Rh-Ga compound RhGa2 (P4/mmm)
functional: ML-r2SCAN meta-GGA
E_form: -0.5 eV atom⁻¹

amorphous silicon magnesium scandium oxide (Mg/(Si+Mg+Sc) = 0.35, Sc/(Si+Mg+Sc) = 0.22)
functional: an ML model of a learned potential
density: 2.9 g/cm^3

Ga3AsTeSe2 (Cm)
functional: ML-r2SCAN and r2SCAN+rVV10
static dielectric constant: 12

C2/c Nb2O5(100) on P63/mmc InGaO3(10-10)
functional: ML-r2SCAN+rVV10 with HSE06 band edges
valence band discontinuity ΔE_v (positive if higher in the film): -0.5 eV

Sr-Ta-Mn-Ag compound Sr6Ta3MnAg21 (P63/mmc)
functional: ML-r2SCAN meta-GGA
ħω_p: 2.6 eV

Hf4C3Br2 (P-3m1)
functional: ML-r2SCAN meta-GGA
intrinsic resistivity at 300 K: 46 μΩ cm

PbWO4 (101) (scheelite type) with an Ag (111) overlayer
functional: ML-r2SCAN+rVV10 with HSE06 band edges
Schottky barrier to the conduction band: 1.9 eV

La-In-Zn compound LaIn2Zn (P4/mmm), (111)-oriented surface
functional: ML-RPBE
energy of oxygen adsorption with the revised Perdew–Burke–Ernzerhof (RPBE) functional: -1.0 eV

Pa-Hf compound PaHf (P4/mmm), (001)-oriented surface
functional: ML-r2SCAN+rVV10
vacuum work function: 3.5 eV

GaAs0.4375P0.4375Sb0.125/ZnSe on GaAs(001)
functional: ML-HSE06 with spin–orbit coupling
remark: this method failed a lab check
conduction band discontinuity ΔE_c (positive if higher in the second layer): -0.1 eV

ML MoSe2 on a Ni (111) electrode
functional: ML-r2SCAN+rVV10 with HSE06 band edges
remark: this method failed a lab check
Schottky barrier to the conduction band: 0.8 eV

LaScSiO5 (C2/c), (001)-oriented surface, from the bulk band edges
functional: ML-r2SCAN meta-GGA
ionisation energy: 6.0 eV

LiRhAl3 (P-1), Rh migration by the interstitial mechanism, path: the easiest
functional: ML-r2SCAN on a learned potential's paths
migration energy ΔE_m: 1.1 eV

BaGa4O7 (Pmn21), N on O's site
functional: ML-r2SCAN with HSE06 band edges
remark: further charges may be stable
(0/−1) thermodynamic transition level above the valence band edge: 2.1 eV

junction between In0.4375Al0.5625As0.9375P0.0625 and In0.875Ga0.125As0.4375P0.5625 on a (110) InP substrate
functional: ML-HSE06 with spin–orbit coupling
remark: this method failed a lab check
valence band discontinuity ΔE_v (positive if higher in the first layer): -0.1 eV

monolayer SnO on Al(100)
functional: ML-r2SCAN+rVV10 with HSE06 band edges
remark: this method failed a lab check
Schottky barrier to the conduction band: 1.7 eV

La2Ni3PSi4 (I4mm)
functional: ML-HSE06 hybrid DFT
predicted energy band gap: 0.0 eV

Ni3TlH (Pm-3m), (110) surface
functional: ML-RPBE
energy of oxygen adsorption with the revised Perdew–Burke–Ernzerhof (RPBE) functional: 0.4 eV

BaBi2Ga4O10 (barium bismuth gallium oxide) (P21/c), (10-2)-oriented surface, from the bulk band edges
functional: ML-HSE06 hybrid DFT
ionisation energy: 6.7 eV

BaCu2S2 (barium copper sulfide) (P21/c), (010)-oriented surface, from the bulk band edges
functional: ML-HSE06 hybrid DFT
ionisation energy: 4.6 eV

Sr2RhSbO6 (P21/c)
functional: ML-HSE06 hybrid DFT
predicted energy band gap: 2.2 eV

junction between YInO3 and BaTiO3 on a (001) AgTa0.25Nb0.75O3 substrate
functional: an ML model of a dielectric-dependent hybrid with spin–orbit coupling
remark: this method failed a lab check
conduction band discontinuity ΔE_c (positive if higher in the second layer): -1.6 eV

Sr2Ca3CeCr5Te14 (P4mm)
functional: ML-r2SCAN+rVV10
predicted energy band gap: 0.0 eV

Y7Zr8N16 (yttrium zirconium nitride) (R-3m)
functional: ML-r2SCAN meta-GGA
E_form: -1.9 eV atom⁻¹